cubic ZrPt2(311) [Fd-3m] by ML-r2SCAN meta-GGA => work function Φ 4.28 eV
Si/Si0.71875Ge0.28125 on Zn0.625Cd0.375Se(001) by ML-HSE06+SOC (remark: this method failed a lab check) => hole barrier from the first layer into the second layer -0.13 eV
orthorhombic La2Pd3Sb3 [Immm] by ML-r2SCAN meta-GGA => formation energy -1.00 eV per atom
antiperovskite Sr3BiN (110) with a cubic CdS (100) overlayer by ML-r2SCAN+rVV10 (remark: this method failed a lab check) => work of separation per unit area 1.42 J m⁻²
Na3SF [Pm-3m], F vacancy by ML-r2SCAN with HSE06 band edges (remark: further charges may be stable) => trap level Et − Ev (-1/0) 3.81 eV
orthorhombic Cd2ZnSiSe4 [Pmn21], neutral selenium vacancy, Se-rich by ML-r2SCAN meta-GGA => E_f 2.55 eV
rhombohedral Na2N2Au15 [R-3m] by ML-r2SCAN meta-GGA => r2SCAN plasma frequency 3.85 eV
RbReO3Te [P21/c] by ML-HSE06 hybrid DFT => estimated bandgap 2.60 eV
orthorhombic NiAl2S3 [Cmc21] by ML-HSE06 hybrid DFT => estimated bandgap 1.80 eV
tetragonal ZrPd15Cu4(112) [P4/mmm] by ML-r2SCAN meta-GGA => surface energy 1.64 J m⁻²
tetragonal ScCuZn5 [P4/mmm] by ML-r2SCAN meta-GGA => shear modulus μ 44.1 GPa
orthorhombic Bi2Cu5Fe4O14 [Pbca] by ML-r2SCAN and HSE06 => ε_inf 5.60
orthorhombic ordered Sn0.75Ge0.25O2 [Immm], interstitial phosphorus atom by an ML model of the study of a defect (r2SCAN, against HSE06's band edges) (remark: further charges may be stable) => defect formation energy at mid-gap under the most favorable growth conditions -0.14 eV
lanthanum hafnium aluminum boron oxide glass (La0.34Hf0.26Al0.24B0.16O1.63) by ML-r2SCAN with HSE06's shift (remark: a learned potential made the glass; this method failed a lab check) => estimated Tauc optical gap 5.80 eV
tetragonal strontium stannate [I4/mcm], fluorine-on-oxygen substitution, growth conditions giving the lowest defect formation energy by ML-r2SCAN with HSE06 band edges (remark: further charges may be stable) => energy of defect formation with the Fermi level at the gap centre -0.45 eV
monoclinic neodymium diselenide [P21/c], Nd_Se–Se_Nd double antisite, charge: 0 by ML-r2SCAN+rVV10 => energy required to interchange two atoms on nearby lattice sites 5.64 eV
trigonal InZrS2(10-11) [P3m1] by ML-r2SCAN+rVV10 => work function Φ 4.24 eV
Na3NO4 [Pbca] by an ML model of an optimally tuned hybrid with spin-orbit coupling => estimated bandgap 8.23 eV
Si0.253C0.613N0.133:H glass (25 at.% H, mass density 2.474 g cm⁻³) by ML-r2SCAN+rVV10 (remark: a learned potential made the glass) => Young's modulus E 201 GPa
AgZn2AlS4 [I-42m] by ML-r2SCAN meta-GGA => hole effective mass 1.29 mₑ
monoclinic RuIrSb6 [C2/m] by ML-r2SCAN+rVV10 => estimated bandgap 0.00 eV
rhombohedral ScRhF6 [R-3] by ML-r2SCAN meta-GGA (remark: without LO-TO splitting) => ω_max(Γ) 626 cm^-1
hexagonal AuEr4N3 [P63/mmc] by ML-r2SCAN, quasi-harmonic to first order => αV/3 at room temperature (r2SCAN) 9.1 10⁻⁶/K
ML α-In2Se3 (octahedral In down) on a Pd (111) electrode by ML-r2SCAN+rVV10 => unrelaxed work of separation W_sep 1.64 J m⁻²
orthorhombic GdAlWO6 [Pna21] by ML-DD-r2SCANH with spin-orbit coupling => estimated bandgap 5.53 eV
amorphous Sb18Te73Se9 by ML-r2SCAN with HSE06's shift (remark: a learned potential made the glass; this method failed a lab check) => estimated Tauc optical gap 0.53 eV
MgCd4Te5 [R3m], (11-20) surface, from the bulk band edges by ML-HSE06 hybrid DFT => E_vac − E_VBM 5.81 eV
Ba2Mg(BO3)2 [C2/m], (20-1) surface, from the bulk band edges by ML-r2SCAN meta-GGA => E_vac − E_VBM 5.62 eV
cubic Ba2MgWO6 (110) with a half-Heusler VFeSb (110) overlayer by ML-r2SCAN+rVV10 (remark: this method failed a lab check) => work of separation per unit area 1.46 J m⁻²
triclinic Ho3NbV2O12 [P-1] by ML-r2SCAN meta-GGA (remark: 4f levels left out) => estimated bandgap 3.17 eV
Sr3CuZn2Si3 [Cmcm], (302) surface by ML-DFT-LDA => work function Φ 3.65 eV
silicon boron aluminum oxide glass (Si0.64B0.24Al0.12O1.82) by ML-r2SCAN+rVV10 (remark: a learned potential made the glass) => Young's modulus E 57 GPa